compound, space group, theory, mean interband ε2 from 800 to 2500 nm
Sn3Ir4LaBa2, "P-4m2, tetragonal", ML-r2SCAN, 26.7
In6Sb3AsSe2, "C2/m, monoclinic", ML-r²SCAN+rVV10, 12.7